Machine-learning estimates, not calculations

{"formula": "monoclinic HfO2", "case": "Y on Hf's site next to interstitial N", "xc": "surrogate HSE06", "remark": "shallow levels aren't counted", "ε(+2/+1) referenced to the valence band edge [eV]": 1.24}
{"formula": "wurtzite GaN", "case": "nearest-neighbor pair of Sn replacing a Ga atom and F in place of one N atom", "xc": "estimated HSE06", "remark": "shallow levels aren't counted", "transition level above valence band (+3/+1) [eV]": 1.44}